Within ML-r2SCAN+U, Ca2 Mo1 Nb1 O6 (P21/c) is found to have a shear modulus of 87 GPa.
the a-SiO2–Fe3Au interface was studied in ML-r²SCAN (remark: a learned potential made the glass), where its unrelaxed work of separation equals 0.42 J/m².
Ca1 S2 Sr1 (P4/nmm) was studied in ML-r2SCAN+rVV10, where its estimated band gap equals 2.77 eV.
The (10-11) surface plane of Al12 Hf1 (P63/m) was studied in an ML model of the study of adsorption in HSE06 (starting from r2SCAN+rVV10's structures), where its adsorption energy of H by HSE06 equals -0.24 eV.
Within ML-r2SCAN+rVV10, paired P-on-Li and Li-on-P antisites in Li3 P2 Ra1 (C2/m) (charge: 0) is found to have an energy to exchange two nearby atoms of 3.18 eV.
Within ML-r²SCAN, BaSi2Sb2S3 (C2/c) is found to have an electronic permittivity by r2SCAN of 7.58.
a-Ta16.7Al9.3Si6.1O67.9 was studied in an ML model of a learned potential, where its density equals 5.02 g/cm³.
Hf1 Ni2 Si1 (P63mc) was studied in ML-r²SCAN, where its formation energy equals -0.75 eV per atom.
BL CoCl2(H2O)2 was studied in ML-r2SCAN+rVV10 (remark: this method failed a lab check), where its work of separation equals 0.449 J/m².
Within ML-r2SCAN with HSE06 band edges, NbCr2 on N-terminated diamond (111) (remark: this method failed a lab check) is found to have an electron barrier of 2.72 eV.
Within ML-r²SCAN, the (101) surface plane of O2 Zr1 (I41/amd) is found to have an ionization potential of 7.47 eV.
Eu1 Ge1 Ta1 (I4/mmm) was studied in ML-r²SCAN, where its bulk modulus equals 70 GPa.